Surrogate-model predictions

[ML-DFT-r2SCAN] RbHf2N3 in I4/mmm, no. 139, (1 1 2)-oriented surface: surface energy = 1.50 J/m2
[ML-DFT-r2SCAN] Ti2ReB2 in P4/mbm, no. 127, (2 1 1)-oriented surface: surface energy = 3.47 J/m2
[ML-r²SCAN+rVV10] Be2AsN3 in Cmc21, no. 36, (0 1 0)-oriented surface: surface energy = 2.00 J/m2
[ML-r²SCAN+rVV10] Ni3Si2 in Cmcm, no. 63, (3 1 0)-oriented surface: surface energy = 2.09 J/m2